Estimated by a model fitted to DFT

Q: What does ML-estimated r2SCAN+rVV10 give for Pm-3m RuAl(110) on P63/mmc Mo2GaC(0001)?
A: The work of separation is 5.35 J/m².

Q: What does ML-estimated r2SCAN+rVV10 give for Cmc21 Rb2S3(010) on Fm-3m PbTe(100)?
A: The work of separation is 0.37 J/m².

Q: What does ML-estimated r2SCAN+rVV10 give for tetragonal Ta3B2(100) on a cubic Fe3Si(100) substrate?
A: The work of separation is 5.81 J/m².

Task: estimate the ML-estimated r2SCAN+rVV10 result for Pnma Ni2Ge(100) on Pnma PtGe(011).
Answer: work of separation 2.13 J/m²